formula & space group & functional & Debye temperature [K] \\
\hline
trigonal Ag3 Al1 Ca3 P4 & P-3m1 & ML-r2SCAN meta-GGA & 337 \\
tetragonal La1 Pd5 Si1 & P4/mmm & ML-r2SCAN meta-GGA & 283 \\
tetragonal Au4 Cu3 In1 La2 & P-4m2 & ML-r2SCAN meta-GGA & 153 \\
Na3Sn2SbO6 & C2/m & ML-r²SCAN+U & 373 \\